Rough figures, taken from calculations and perturbed at random

diamond cubic Si (space group Fd-3m), Al on Si's site next to Pt on Si's site by approximate HSE06 -> pair binding energy for a Fermi level at the conduction band's bottom 0.12 eV
θ-Al2O3, Mg on the Al sublattice directly beside Ga on the Al sublattice by approximate HSE06 -> equilibrium binding energy at mid-gap 0.23 eV